Compound & Space group & System & Method & Remark & (+1/0) charge transition level above the VBM [eV] \\
\hline
CsLiO (cesium lithium oxide) & #62 & Y dopant on a Li site & ML-hybrid DFT (HSE06) & further charges may be stable & 3.58 \\
Mg$_6$TiO$_8$ (magnesium titanium oxide) & #225 & Al dopant on a Mg site & ML-DD-RSH-CAM & further charges may be stable & 5.75 \\
RbDyS$_2$ (rubidium dysprosium sulfide) & #166 & Zr dopant on a Dy site & ML-r2SCAN+rVV10 with HSE06 band edges & further charges may be stable; 4f levels left out & 2.55 \\
La$_{10}$Se$_{19}$ (lanthanum selenide) & #86 & F dopant on a Se site & ML-hybrid DFT (HSE06) & further charges may be stable & 0.98 \\
CuScSnSe$_3$ (copper scandium tin selenide) & #11 & Se on the Cu site & ML-DD-RSH-CAM & further charges may be stable & 0.46 \\
AgAlS2 & I-42d & Si on Al's site & ML-DD-RSH-CAM & further charges may be stable & 3.44 \\
SrMg$_2$S$_3$ (strontium magnesium sulfide) & #164 & vanadium dopant on a Mg site & ML-DD-RSH-CAM & further charges may be stable & 1.46 \\
SiS$_2$ & #14 & As dopant on a Si site & ML-hybrid DFT (HSE06) & further charges may be stable & 1.79 \\
CaBeSn$_2$P$_4$ (calcium beryllium tin phosphide) & #82 & Li dopant on a Ca site & ML-r2SCAN with HSE06 band edges & further charges may be stable & 0.19 \\
Ga$_2$O$_3$ (gallium oxide) & #12 & Ca dopant on a Ga site & ML-hybrid DFT (HSE06) & further charges may be stable & 0.41 \\
CuErO$_2$ (copper erbium oxide) & #166 & Cu self-interstitial & ML-r2SCAN with HSE06 band edges & further charges may be stable; 4f levels left out & 2.64 \\
cotunnite-type MgH$_2$ & - & Mg self-interstitial & ML-hybrid DFT (HSE06) & further charges may be stable & 3.44 \\
Ta$_2$Pd$_3$Se$_8$ (tantalum palladium selenide) & #55 & vacancy on the Ta sublattice & ML-hybrid DFT (HSE06) & further charges may be stable & 0.54 \\
K2Y2PaSe6 & C2/m & F on Se's site & ML-r2SCAN with HSE06 band edges & further charges may be stable & 1.64 \\
CaBi2O4 & C2/c & Ni on Ca's site & ML-hybrid DFT (HSE06) & further charges may be stable & 0.84 \\
double perovskite TiMgLa$_2$O$_6$ & - & Zr dopant on a La site & ML-hybrid DFT (HSE06) & further charges may be stable & 4.00 \\